Machine-learning estimates (not calculations)

When SrBi2F8 (space group C2/m, monoclinic) is calculated with ML-r2SCAN, the hole mass is 1.98 m_0.
When NdTlF7 (space group P21/c, monoclinic) is calculated with ML-r²SCAN+U, the hole mass is 16.6 m_0.
When C7I5CuN6S (space group P21/c, monoclinic) is calculated with ML-r²SCAN+rVV10, the hole mass is 6.3 m_0.
We ran ML-r²SCAN+U+rVV10 on Zr2Co5Tc3Br12Cl18 (space group C2/m, monoclinic) and found that its hole mass is 8.2 m_0.
When H30W3C14N3O10 (space group P21) is calculated with ML-r²SCAN+rVV10, the hole mass is 19.4 m_0.
When CdBrF (space group R-3m, rhombohedral) is calculated with ML-r²SCAN+rVV10, the hole mass is 2.12 m_0.
When AlSbO3 (space group R-3, rhombohedral) is calculated with ML-r²SCAN+rVV10, without spin-orbit coupling, averaged at 300 K, over all directions, the average effective mass of holes is 0.85 m_0.
When LaEr3S6 (space group P21/m, monoclinic) is calculated with ML-r2SCAN, the hole mass is 0.76 m_0.
When Sr2ZrSiO6 (space group R-3) is calculated with ML-r2SCAN, the hole mass is 1.93 m_0.
When CsReO4 (caesium perrhenate) (space group I41/amd, tetragonal) is calculated with ML-r2SCAN, the hole mass is 9.4 m_0.
We ran ML-r²SCAN, averaged at 300 K, over all directions on Sr5Li4Br8F6 (space group F-43m, cubic) and found that its average effective mass of holes is 4.0 m_0.
When SiOF2 (space group Pnna, orthorhombic) is calculated with ML-r²SCAN+rVV10, the hole mass is 8.3 m_0.